Approximate values: calculated results with some random noise added.

The solute segregation energy ΔE_seg referenced to a bulk-like site in Si for In substituting for Ge or Si at the Si0.75Ge0.25/Si(110) heterointerface (1.19×10¹⁴ per cm²) (remark: the alloy is an ordered stand-in), according to approximate r²SCAN, is about -0.1 eV.
Within approximate r²SCAN, the dopant energy on the In lattice site in the second In0.25Ga0.75N atomic layer from the interface, relative to the primary interface site for the Mg-on-Ga or Mg-on-In substitutional defect at the interface of In0.25Ga0.75N on (0001) GaN (2.85×10¹⁴ per cm²) comes to about -0.05 eV.
Question: For Cl substituting for O neighboring Cl substituting for O (Cl_O–Cl_O) in alpha-alumina (R-3c), what is the lowest energy found relative to the nearest-neighbour configuration for defects 4.34 Å apart in charge state +2 in approximate r²SCAN? Answer: about 0.65 eV.
This section concerns Be substituting for Ga neighboring Sn substituting for Ga (Be_Ga–Sn_Ga) in gallium arsenide, whose lowest energy found relative to the nearest-neighbour configuration for defects 5.67 Å apart in charge state 0 in approximate r²SCAN is about 0.24 eV.
Here the segregation energy from bulk In0.5Ga0.5P for Cd replacing Al, Ga or In at the interface of In0.5Al0.5P grown on (001) In0.5Ga0.5P (1.55×10¹⁴ per cm²) is given by approximate HSE as 0.0 eV.
The approximate HSE data give the trap depth E_c − E_t (2+/1+) for a Sc-site vacancy neighboring H at an interstitial site (V_Sc–H_i) in C-type scandium oxide (remark: the host may rearrange around v_Sc–H_i(+2); the host may rearrange around v_Sc–H_i(+1)) as about 4.98 eV.
The trap level E_t − E_v (2+/0) for S substituting for P neighboring Te substituting for P (S_P–Te_P) in gallium phosphide (remark: the host may rearrange around S_P–Te_P(0)), according to approximate HSE, is 1.60 eV.
The approximate r²SCAN result for the solute segregation energy ΔE_seg referenced to a bulk-like site in Ge of the GaAs/Ge(110) heterojunction with Si replacing an interfacial Ge atom (0.73×10¹⁴ per cm²) is 0.04 eV.
With exchange and correlation described by approximate r2SCAN+rVV10 with HSE06 band edges, the VBO (bottom layer relative to the top layer) for MoxW1−xSe2 (x = 0.75)/MoSeTe bilayer (remark: this method failed a lab check: barrier for holes) is 0.6 eV.
Approximate HSE puts the migration barrier E_m in the [0 0 1] direction for B migration by the interstitial mechanism in HfSiO4 (I41/amd, zircon-type, charge +3) at 0.93 eV.
For a system consisting of Cl substituting for S neighboring Cl substituting for S (Cl_S–Cl_S) in zinc-blende ZnS, the approximate HSE E_bind (Fermi level at the valence band maximum, energy released on pairing) is about -0.24 eV.
